Machine-learning estimates, not calculations

{"formula": "Nb4N5(100) on LiTl(100)", "xc": "ML-predicted r²SCAN+rVV10", "work of separation [J/m²]": 1.91}
{"formula": "TiAlN2(001) [rock salt (100)] on NdSb(100)", "xc": "ML-predicted r²SCAN+rVV10", "work of separation [J/m²]": 1.27}